tetragonal Pa2ThPbO8 [I-4m2] by ML-r2SCAN shifted to the HSE06 gap -> optical birefringence at 589 nm 0.0175
Ba2AcSbO6 [R-3] by ML-r2SCAN shifted to the HSE06 gap -> optical birefringence at 589 nm 0.0191